Estimated by a model fitted to DFT

We ran ML-estimated HSE06 on a Li atom occupying a Zr site next to an extra, interstitial K atom in monoclinic ZrO2 and found that its energy released by the reaction Li_Zr(0) + K_i(+1) → Li_Zr–K_i(+1) is 1.05 eV.